Estimated by a model fitted to DFT

Compound, System, Functional, Binding energy (positive if they attract) (between neutral defects) [eV]
ferroelectric orthorhombic HfO2, single H interstitial in the first coordination shell of K occupying one Hf site, ML-HSE06, 5.04